All results below come from a machine-learned surrogate that estimates what the named method would give; none is a calculation or measurement. Some random noise has been added.

Question: For gallium substituting for Ge at the boundary between Ge (111) and a film of CoSi (remark: an idealized interface), what is the segregation energy (dopant energy at the best interface site minus that inside the semiconductor) in ML-r2SCAN meta-GGA? Answer: about -0.5 eV.
Method: ML-r2SCAN meta-GGA; property: dopant segregation energy (best interface site relative to the semiconductor interior, negative if the interface is preferred); structure: the tantalum interstitial at the plane of contact between LaGe and Si (111) (remark: an idealized interface); value: -1.5 eV.
Note that the ML-r2SCAN meta-GGA segregation energy (minimum dopant energy over interface sites minus its energy within the semiconductor) for one silver atom in an interstitial position at the interface that Si (111) forms with Nb3In (remark: an idealized interface) is -2.2 eV.
Here the interfacial dopant segregation energy for an interface between BaGe and Si (100) containing bismuth substituting for Si (remark: an idealized interface) is given by ML-r2SCAN meta-GGA as about -1.67 eV.
The ML-r2SCAN meta-GGA result for the segregation energy (final minus initial energy as the dopant leaves the semiconductor interior for the best interface site) of one aluminum atom in place of a host Si atom at the interface of TaSn2 (relaxed from COD 1527604) on Si (100) (remark: an idealized interface) is -1.6 eV.
With exchange and correlation described by ML-r2SCAN meta-GGA, the bulk-to-interface segregation energy for an extra aluminum atom between lattice sites at the interface between V (bcc) and Si (110) (remark: an idealized interface) is -2.9 eV.
